the junction between Ga0.375Al0.625Sb and AlSb0.75As0.25, coherently strained to (001)-oriented GaSb was studied in ML-HSE06 with spin–orbit coupling (remark: this method failed a lab check), where its valence-band edge of Al0.625Ga0.375Sb above that of AlAs0.25Sb0.75 equals 0.3 eV.